- trigonal La₆Co₂Pt (space group P-31m): ML-r2SCAN+rVV10 bandwidth of hyperbolic dispersion 0.000 eV
- hexagonal CaFe₄B (space group P6/mmm): ML-r²SCAN bandwidth of hyperbolic dispersion 0.000 eV
- orthorhombic Sc₂VFeSn₂Ge₂ (space group Pmm2): ML-r²SCAN bandwidth of hyperbolic dispersion 0.000 eV
- tetragonal Rb₄U₃S₁₀ (space group I4/mmm): ML-r2SCAN+rVV10 bandwidth of hyperbolic dispersion 0.091 eV
- Sc3Zn2Ge2 (space group C2/m): ML-r²SCAN bandwidth of hyperbolic dispersion 0.000 eV
- GaFe13Si3B2 (space group P2/m): ML-r²SCAN bandwidth of hyperbolic dispersion 0.000 eV
- monoclinic Pd₈Cu₂Ba (space group C2/m): ML-r²SCAN bandwidth of hyperbolic dispersion 0.000 eV
- tetragonal V₁₆NiTe₁₆Ru₇ (space group P4/mmm): ML-r²SCAN bandwidth of hyperbolic dispersion 0.000 eV
- orthorhombic SrGa₆Cu₂Rh₂ (space group C222₁): ML-r²SCAN bandwidth of hyperbolic dispersion 0.000 eV
- tetragonal BaMgAgAs₂ (space group I-4m2): ML-r²SCAN bandwidth of hyperbolic dispersion 0.000 eV
- orthorhombic V₄CN₂ (space group Cmcm): ML-r²SCAN bandwidth of hyperbolic dispersion 0.000 eV
- Ni6GeRu5 (space group Cmmm): ML-r²SCAN bandwidth of hyperbolic dispersion 0.000 eV
- triclinic Sr₂La₃ZnIn (space group P-1): ML-r²SCAN bandwidth of hyperbolic dispersion 0.000 eV
- Ni6Ge2Sb2Pt5Rh3 (space group P21/c): ML-r²SCAN bandwidth of hyperbolic dispersion 0.000 eV
- monoclinic Ca₂PtAuAl₄ (space group P2₁): ML-r²SCAN bandwidth of hyperbolic dispersion 0.000 eV
- orthorhombic Y₂CoRu₂ (space group Cmce): ML-r²SCAN bandwidth of hyperbolic dispersion 0.000 eV
- trigonal BaIn₂Sn₆ (space group P-3m1): ML-r²SCAN bandwidth of hyperbolic dispersion 0.000 eV
- orthorhombic Sc₆Zn₅Si (space group Cmmm): ML-r²SCAN bandwidth of hyperbolic dispersion 0.000 eV
- tetragonal NbSr₂Cu (space group P4/mmm): ML-r²SCAN bandwidth of hyperbolic dispersion 0.000 eV
- orthorhombic Sc₃RuGaAl₂Ge₂ (space group Amm2): ML-r²SCAN bandwidth of hyperbolic dispersion 0.000 eV
- La2ScNiAl6 (space group P-3m1): ML-r²SCAN bandwidth of hyperbolic dispersion 0.000 eV
- hexagonal Sr₇AcGe₈Sb₁₆Ir₈ (space group P6₃mc): ML-r²SCAN bandwidth of hyperbolic dispersion 0.000 eV
- orthorhombic Ta₄RhMn₃ (space group Pmmm): ML-r²SCAN bandwidth of hyperbolic dispersion 0.000 eV
- tetragonal CeOsSn (space group P4/nmm): ML-r²SCAN bandwidth of hyperbolic dispersion 0.000 eV